Estimated by a model fitted to DFT

{"compound": "P-3m1 Ta2C(10-10) on I4/mcm CuAl2(211)", "method": "estimated r2SCAN+rVV10", "ideal work of separation [J m-2]": 3.99}
{"compound": "MoC(10-11) deposited on bcc W(111)", "method": "estimated r2SCAN+rVV10", "ideal work of separation [J m-2]": 5.64}
{"compound": "YSi(111) (CrB structure) with a Zn(0001) overlayer", "method": "estimated r2SCAN+rVV10", "remark": "this method has passed no lab check, and failed one on pairs that react", "ideal work of separation [J m-2]": 1.59}
{"compound": "ScSi(010) deposited on Ba2ZnBi2(011)", "method": "estimated r2SCAN+rVV10", "remark": "this method failed a lab check: work of separation", "ideal work of separation [J m-2]": 1.03}
{"compound": "TiC(100) deposited on Ir(100)", "method": "estimated r2SCAN+rVV10", "ideal work of separation [J m-2]": 3.87}
{"compound": "P-31c Ti6O(10-10) on Immm Nb3B4(001)", "method": "estimated r2SCAN+rVV10", "ideal work of separation [J m-2]": 4.25}
{"compound": "BaO-terminated BaTiO3(001) (cubic perovskite structure) with a Pt(001) overlayer", "method": "estimated r2SCAN+rVV10", "remark": "this method failed a lab check: a work of adhesion's change between two substrates", "ideal work of separation [J m-2]": 0.93}
{"compound": "AlSb(100) deposited on Ag2SeO4(011)", "method": "estimated r2SCAN+rVV10", "ideal work of separation [J m-2]": 1.57}
{"compound": "Fm-3m Al(100) on F-43m InAs(100)", "method": "estimated r2SCAN+rVV10", "remark": "this method failed a lab check: work of separation", "ideal work of separation [J m-2]": 1.5}
{"compound": "YPt2(110) deposited on RbPrSe2(10-14)", "method": "estimated r2SCAN+rVV10", "remark": "this method failed a lab check: work of separation", "ideal work of separation [J m-2]": 1.19}
{"compound": "ZrRh3(110) deposited on BaMoO3(110)", "method": "estimated r2SCAN+rVV10", "ideal work of separation [J m-2]": 2.5}
{"compound": "SrMg2N2(10-11) deposited on rhombohedral InSe(0001)", "method": "estimated r2SCAN+rVV10", "ideal work of separation [J m-2]": 0.44}
{"compound": "Na2Se(111) deposited on La2O2Se(0001)", "method": "estimated r2SCAN+rVV10", "ideal work of separation [J m-2]": 0.36}
{"compound": "CuMnAs(001) deposited on FeS2(100)", "method": "estimated r2SCAN+rVV10", "remark": "this method failed a lab check: work of separation", "ideal work of separation [J m-2]": 1.9}
{"compound": "Nb(110) deposited on LaCu2(10-11)", "method": "estimated r2SCAN+rVV10", "ideal work of separation [J m-2]": 2.74}
{"compound": "TaMoN(001) deposited on NiS(11-20)", "method": "estimated r2SCAN+rVV10", "ideal work of separation [J m-2]": 1.7}
{"compound": "C2/c SnNb2O6(100) on Pmc21 InGaN2(010) [wurtzite (10-10)]", "method": "estimated r2SCAN+rVV10", "ideal work of separation [J m-2]": 1.03}
{"compound": "NbB(001) deposited on Nd2O2Te(103)", "method": "estimated r2SCAN+rVV10", "remark": "this method failed a lab check: work of separation", "ideal work of separation [J m-2]": 1.59}
{"compound": "Al3Sc(111) on Li2O(111) (antifluorite structure)", "method": "estimated r2SCAN+rVV10", "remark": "this method failed a lab check: a work of adhesion's change between two substrates", "ideal work of separation [J m-2]": 0.57}
{"compound": "Au(111) deposited on Ni3Se2(10-11)", "method": "estimated r2SCAN+rVV10", "ideal work of separation [J m-2]": 1.27}
{"compound": "Ti(0001) on Al2O3(01−12) (corundum structure)", "method": "estimated r2SCAN+rVV10", "remark": "this method failed a lab check: a work of adhesion's change between two substrates", "ideal work of separation [J m-2]": 2.55}
{"compound": "CuTe(001) deposited on TiGe2(001)", "method": "estimated r2SCAN+rVV10", "ideal work of separation [J m-2]": 0.64}
{"compound": "Hf(0001) deposited on GaSb(111)B", "method": "estimated r2SCAN+rVV10", "remark": "this method failed a lab check: work of separation", "ideal work of separation [J m-2]": 2.95}
{"compound": "Pm-3m TmMg(100) on Fm-3m TiN(100)", "method": "estimated r2SCAN+rVV10", "ideal work of separation [J m-2]": 2.1}